Calculated results with some random noise added

We ran approximate HSE06 on C on O's site next to interstitial F in monoclinic HfO2 (remark: C_O–F_i(+1) can rearrange into a lower defect; C_O–F_i can rearrange into a lower defect; F_i can rearrange into a lower defect) and found that its complex binding energy, C_O(+2) + F_i(-1) → C_O–F_i(+1) is 2.05 eV.